Properties predicted by machine learning for real and hypothetical materials.

compound, space group, method, "largest energy harvesting figure of merit e_31,f²/ε [GPa]"
keutschite (AgCu₂AsS₄), -, ML-r²SCAN, 0.51
Fe₈O₉(OH)₆, "C2, no. 5", ML-r²SCAN, 0.77
Nd₃MnGaSe₇, "P6₃, no. 173", ML-r2SCAN and HSE06, 6.40
NiW₃(VO₄)₆, "P2₁, no. 4", ML-r2SCAN+U and HSE06, 1.11
Mg₃GeTeSe₃, "P3m1, no. 156", ML-r2SCAN+rVV10 and r2SCAN, 2.03
ZnTiAs2Se6, Cm, ML-r²SCAN, 3.28
Cs₆MnTe₄, "P6₃mc, no. 186", ML-r2SCAN+rVV10 and HSE06, 1.41
CdHg3Te4, P-43m, ML-r2SCAN+rVV10 and r2SCAN, 0.02
Cu₂BeSiSe₄, "I4̄2m, no. 121", ML-r2SCAN+rVV10 and r2SCAN, 0.16
Bi2OS2, Cmc21, ML-r²SCAN, 5.67
ordered Ba₁.₅Ca₀.₅LaCuS₄, "P2₁, no. 4", ML-r²SCAN, 0.50
Na₄Be₃(PO₄)₃Cl, "P4̄3n, no. 218", ML-r²SCAN, 0.77
ZnTiB₂O₆, "Cm, no. 8", ML-r²SCAN, 18.68
AgIn4AuTe8, P-42m, ML-r2SCAN+rVV10 and r2SCAN, 0.34
Tl₅Fe₃O₆, "I4̄2d, no. 122", ML-r2SCAN+U and HSE06, 0.47
Mn₂P₂S₇, "C2, no. 5", ML-r²SCAN, 0.76